Estimates, from a fitted model

# ML-estimated cell parameter a [nm]; ML-estimated volume per atom V₀ [Å^3]; ML-estimated melting point T_m [K]
BaIr₂As₂ (I4/mmm, #139) 0.4010, 21, 1799
ScBr₂ (Fm3̄m, #225) 0.4277, 27, 1142
YPb (I4₁/amd, #141) 0.4204, 28, 1744
YbCoP (F4̄3m, #216) 0.5113, 15.8, 1695
Ti₄Re₂O (Fd3̄m, #227) 1.047, 14.0, 2114
ScRh₂ (Fd3̄m, #227) 0.728, 16.0, 1937
VCrNi₆ (P4/mmm, #123) 0.3588, 11.2, 1561
F₅Re₂₄ (I4̄3m, #217) 0.4638, 14.1, 2641